These calculated values have been blurred a little, so none is exact.

In this work, the vacancy formation energy (E_vf) for diffusion of the Mg_Ag-V_Ag complex in fcc silver at the approximate DFT (r2SCAN) level is 0.93 eV.
What does approximate DFT (r2SCAN) give for the vacancy formation energy (E_vf) of vacancy-mediated vanadium diffusion on the platinum sublattice in fcc platinum (remark: In r2SCAN the guest polarises the host, so that the supercell has 14 Bohr magnetons at the lowest form, and 4 at the saddle)? about 0.50 eV.
Property: vacancy formation energy (E_vf); system: Sn migration by the vacancy mechanism in Au (Fm-3m, fcc, on Au's site, paired with a vacancy of Au); approximate DFT (r2SCAN) value: about 0.36 eV.
System: diffusion of the Au_Ir-V_Ir complex in fcc iridium; functional: approximate DFT (r2SCAN); vacancy formation energy (E_vf): 1.91 eV.
Note on diffusion of the Cr_Ag-V_Ag complex in fcc silver: vacancy formation energy (E_vf) with approximate DFT (r2SCAN) is 0.5 eV.
At the approximate DFT (r2SCAN) level, the vacancy formation energy (E_vf) for Mn migration by the vacancy mechanism in Mo (Im-3m, bcc, on Mo's site, paired with a vacancy of Mo) is about 3.25 eV.
The vacancy formation energy (E_vf) that approximate DFT (r2SCAN) assigns to Cr migration by the vacancy mechanism in Rh (Fm-3m, fcc, on Rh's site, paired with a vacancy of Rh) is about 1.48 eV.
Approximate DFT (r2SCAN) vacancy formation energy (E_vf) for diffusion of the Ga_Au-V_Au complex in fcc gold: about 0.26 eV.
We report the approximate DFT (r2SCAN) vacancy formation energy (E_vf) for diffusion of the Mn_Al-V_Al complex in fcc aluminum as about 0.59 eV.
